These notes report only estimates from a machine-learned model of what the named methods would give, not calculations or measurements. Some random noise has been added.

When an interface holding 1.4e15 C atoms per square centimetre between Mg(0001) and B-ended MgB2(0001) (aluminium diboride structure) (remark: this method has passed no lab check, and failed one on pairs that react) is treated with ML-predicted r2SCAN+rVV10, the relaxed work of adhesion is 2.4 J/m².
The ML-predicted r2SCAN prediction for the relaxed work of adhesion of a layer of Au(111) on a substrate of TiO2-ended SrTiO3(001) (cubic perovskite structure) with an amount of Cl equivalent to 0.17 ML sandwiched between them (remark: not checked against measurements) is 0.14 J/m².
For reference, the ML-predicted HSE06 defect-pair binding energy (all species neutral, positive for attraction) for the Se-on-Si substitution adjacent to a single Al interstitial in SiGe is 1.81 eV.
The predicted binding energy of the added interstitial for an extra Cu atom between lattice sites attached to the dopant-decorated vacancy As4V in silicon (remark: all defects neutral), using ML-predicted HSE06, is 3.1 eV.
ML-predicted r2SCAN interfacial segregation energy (energy at the preferred interface site, taking the semiconductor interior as zero) for the Zn-on-Ge substitution at the interface between TaPd3 and Ge(111) (remark: an idealized interface): -1.4 eV.
For the work of separation (relaxed, with the impurity staying on whichever surface gives the lower energy) for Cd(0001) on MnP-type NiGe(111) with C at 0.55 monolayer coverage trapped beneath the film (remark: this method has passed no lab check, and failed one on pairs that react), the ML-predicted r2SCAN+rVV10 value is 0.5 J/m2.
What does ML-predicted r2SCAN give for the interfacial dopant segregation energy of the Mo_i defect placed at the Er (hcp)-on-Si(110) interface (remark: an idealized interface)? -2.5 eV.
In this work, the film-substrate work of separation (including relaxation, with the impurity remaining on the surface where it is more stable) for the Ir(111)/rock salt-type KCl(001) interface after the addition of 3.1 atoms/nm² of O (remark: not checked against measurements) at the ML-predicted r2SCAN level is about 0.1 J/m².
Modelling MoB(112) (α-MoB structure) covered first with 6.5e14 Mn atoms per square centimetre and then with TiN(001) (remark: not checked against measurements) with ML-predicted r2SCAN, one finds that the work of separation (relaxed separated slabs minus the joined interface, per unit area, with the impurity on its preferred side) is about 2.5 J/m².
Result for the complex formed when the Cu interstitial joins a monovacancy with four S substituted in its first shell in germanium, ML-predicted HSE06 level, incremental binding energy (separate cluster and interstitial minus the combined complex, all neutral): about 1.73 eV.
In ML-predicted HSE06, the binding energy (separated minus paired, all defects neutral) associated with the 1NN complex of Ga on the Si sublattice with one Cu atom in place of a host Ge atom in SiGe (F-43m) is about 0.30 eV.
Result for an overlayer of Au(001) on Li2SiO3(100) (lithium metasilicate structure) with O at 1.08 monolayer coverage at the buried interface (remark: not checked against measurements), ML-predicted r2SCAN level, relaxed work of separation (impurity left on the energetically preferred surface): 0.15 J/m².
The ML-predicted HSE06 data give the pairwise binding energy for a pair of adjacent defects in monolayer MoSe2 comprising an added Cr atom on top of the layer and the Bi-on-Mo substitution (remark: all defects neutral) as 2.6 eV.
System: the Ta(110)-on-SrF2(111) (fluorite structure) interface carrying a sheet density of 1.0e15 Cr atoms per cm² (remark: not checked against measurements); functional: ML-predicted r2SCAN; relaxed work of separation (impurity left on the energetically preferred surface): 0.66 J/m².
Note on the Ta(110)/C-ended Ti3AlC(111) (antiperovskite structure) interface with 6.7e14 H atoms per square centimetre (remark: this method has passed no lab check, and failed one on pairs that react): work of separation (relaxed separated slabs minus the joined interface, per unit area, with the impurity on its preferred side) with ML-predicted r2SCAN+rVV10 is about 4.5 J/m2.
